Machine-learning estimates, not calculations

Within ML-estimated hybrid DFT (HSE06), Ba on C's site next to Te on C's site in 4H-SiC [P63mc] is found to have a pairing energy (positive means attraction) for Ba_C⁰ + Te_C²⁺ → (Ba_C–Te_C)²⁺ of 0.91 eV.

The Ca–Ni complex (Ca_Hf–Niᵢ) in HfO₂ [Pca2₁, orthorhombic] was studied in ML-estimated hybrid DFT (HSE06), where its pairing energy (positive means attraction) for Ca_Hf⁰ + Niᵢ³⁺ → (Ca_Hf–Niᵢ)³⁺ equals 1.16 eV.